About these data: all values are estimated by a machine-learned model of the named method and are neither calculated nor measured. Some random noise has been added.

Going by surrogate HSE06, the neutral-pair binding energy (positive when the pair is more stable than its separate neutral parts) for a single N interstitial directly beside substitutional Br on the O site in ZrSiO4 (I41/amd) should be 3.32 eV.
Applied to the nearest-neighbour pair of an interstitial Zn atom and the Ru interstitial in AlAs (F-43m) (remark: all defects neutral), surrogate HSE06 gives the binding energy as 0.7 eV.
Entry for substitutional As on the S site paired with Ba occupying one Zn site at nearest-neighbour distance in zinc-blende ZnS: surrogate HSE06 pair stabilization energy (energy saved by combining two neutral defects into a neutral complex) = 0.5 eV.
Here the defect-pair binding energy (all species neutral, positive for attraction) for substitutional N on the O site in the first coordination shell of S on the O sublattice in α-quartz SiO2 is given by surrogate HSE06 as 0.53 eV.
Here the overall cluster binding energy (all species neutral, positive when more stable than the fully separated parts) for a vacancy decorated with two N and two In on adjacent substitutional sites in Si is given by surrogate HSE06 as about 7.90 eV.
The surrogate r2SCAN data give the segregation energy (negative when the best interface site is more stable than a site inside the semiconductor) for one Mg atom in place of a host Si atom at the interface of V2C on Si(001) (remark: an idealized interface) as -3.5 eV.
Note on the nearest-neighbour pair of an interstitial Zr atom and Sb on the As sublattice in zinc-blende AlAs: pairing energy (isolated neutral defects minus neutral pair, positive if bound) with surrogate HSE06 is 0.8 eV.
The surrogate r2SCAN number for the relaxed work of separation of a film of Sb(0001) on ruthenium diboride-type RuB2(110) with 1.1e15 C atoms per square centimetre at the interface (remark: not checked against measurements) is 0.0 J/m².
For a layer of TiN(001) on a substrate of Si-ended V3Si(111) (A15 structure) with 12.4 atoms/nm² of Ti sandwiched between them (remark: not checked against measurements), surrogate r2SCAN gives the relaxed work of separation (cost per unit area of detaching the film, with the impurity on the more favourable face) as 2.69 J/m2.
Our surrogate r2SCAN estimate of the segregation energy per atom (most stable interface position minus a position inside the semiconductor) for a single H interstitial at the buried interface of Er-covered SiGe(001) (remark: an idealized interface) is -2.3 eV.
Result for one Pt atom in an interstitial position at the Pb (fcc)/Si(110) interface (remark: an idealized interface), surrogate r2SCAN level, segregation energy: about -1.86 eV.
Going by surrogate HSE06, the binding energy (cost of moving the two defects far apart, all species neutral) for the nearest-neighbour configuration of one C atom in an interstitial position and a single B atom replacing In in zinc-blende InP should be about 2.0 eV.
This section concerns the Ta(110)-on-YF3(111) (β-YF3 structure) interface carrying O at 0.88 monolayer coverage (remark: not checked against measurements), whose interfacial work of separation (both surfaces relaxed, impurity retained by the one that binds it more strongly) in surrogate r2SCAN is 0.8 J/m².
Surrogate HSE06 puts the cumulative binding energy for the vacancy-centred TeBe3V cluster in Ge (Fd-3m) (remark: all defects neutral) at about 4.84 eV.
In surrogate r2SCAN, the segregation energy per dopant atom associated with the Li/Ge(111) interface with the Au_i defect (remark: an idealized interface) is -3.2 eV.
Surrogate HSE06 sequential binding energy (energy with which the preformed neutral cluster holds one further neutral interstitial) for the Mo interstitial bound to a complex of one vacancy and three Se on adjoining lattice sites in silicon: 1.5 eV.
